{"compound": "a-SiO1.45N0.36/GaSb interface", "method": "ML-r²SCAN with hybrid band edges", "remark": "a learned potential made the glass; this method failed a lab check", "Ec(Si1O1.45N0.36) - Ec(GaSb) [eV]": 3.6}
{"compound": "NiAl12Ge4O27", "space_group": "P-3", "method": "ML-r2SCAN", "total (electronic + ionic) dielectric constant": 10}
{"compound": "Ni2Nb2O7", "space_group": "P-1", "system": "interstitial O, in the growth that favours it most", "method": "ML-r²SCAN with HSE06 band edges", "remark": "further charges may be stable", "energy of defect formation with the Fermi level at the gap centre [eV]": 2.1}
{"compound": "melt-quenched amorphous Sn23.6Al7.1Ga4.6O64.7", "method": "ML-r²SCAN+rVV10", "remark": "a learned potential made the glass", "density [g/cm^3]": 6.0}
{"compound": "Hf3Th12V3N10", "space_group": "Cmmm", "method": "ML-r2SCAN", "modulus of rigidity (G) [GPa]": 79}
{"compound": "ThO2 (110)–AgMg (110) interface", "method": "ML-r²SCAN+rVV10 with HSE06 band edges", "n-type barrier height [eV]": 2.3}
{"compound": "Rb2NaYF6", "space_group": "Fm-3m", "method": "ML-HSE06", "E_form [eV atom⁻¹]": -3.4}
{"compound": "MnIr2B2", "space_group": "I4/mmm", "system": "(110) surface", "method": "ML-r2SCAN", "specific surface energy [J/m²]": 1.9}
{"compound": "MgGa2O4 (001)–Hf (0001) interface", "method": "ML-r²SCAN+rVV10 with HSE06 band edges", "n-type barrier height [eV]": 0.7}
{"compound": "K2OsCl4F2", "space_group": "I4/mmm", "method": "ML-r²SCAN+rVV10", "hole mass [m_e]": 2.7}
{"compound": "NaPa3AsBr13", "space_group": "P212121", "method": "ML-r²SCAN+rVV10", "hole mass [m_e]": 9}
{"compound": "Ca2Y2La2ZrTiO12", "space_group": "Pc", "method": "ML-r2SCAN", "ε∞": 4.4}
{"compound": "RaF2 (111)/CuRhO2 (01-12) interface", "method": "ML-r²SCAN+rVV10", "remark": "this method failed a lab check", "work of separation W_sep [J/m²]": 0.8}
{"compound": "melt-quenched amorphous SiBN:H (24 at.% Si, 33 at.% B, 28 at.% N and 15 at.% H, density 2.419 g/cm³)", "method": "ML-r2SCAN", "remark": "a learned potential made the glass", "static dielectric constant": 11}
{"compound": "CaZnBi2", "space_group": "P4/nmm", "system": "interchange of one Ca atom and one Bi atom, charge: 0", "method": "ML-r2SCAN", "energy required to interchange two atoms on nearby lattice sites [eV]": 2.0}
{"compound": "Sn3SiO5", "space_group": "P-3", "system": "interstitial hydrogen (H(i))", "method": "an ML model of the study of a defect (r²SCAN, against HSE06's band edges)", "remark": "further charges may be stable", "defect formation energy at mid-gap under the most favorable growth conditions [eV]": 1.3}